Estimates, from a fitted model

For each compound: ML-estimated longitudinal velocity [km/s]; ML-estimated total thermal conductivity [W/m·K]; ML-estimated melting temperature T_m [K]; ML-estimated incompressibility [GPa]; ML-estimated formation energy [eV/atom]
Y$_{6}$Ni$_{23}$ is 5.3, 26.0, 1604, 144, -0.36
Ti3GeAs2 is 6.1, 9.1, 1880, 130, -0.90
Nb$_{3}$Rh$_{0.04}$Au$_{0.96}$ is 4.94, 9.5, 1859, 201, -0.11
Co6MoC4 is 6.9, 10.1, 1593, 267, 0.02
hexagonal TaSeO [P6$_{3}$/mmc] is 3.79, 6.5, 1624, 67, -1.81
Zr$_{2}$Nb$_{0.05}$Fe$_{0.95}$NiSb$_{2}$ is 5.4, 7.2, 1705, 127, -0.74
Bi$_{0.01}$Mg$_{0.4}$Si$_{0.39}$Sn$_{0.6}$Zn$_{1.6}$ is 4.48, 12.3, 819, 60, -0.09
Sr(AgO)$_{2}$ is 3.97, 1.39, 1430, 77, -1.33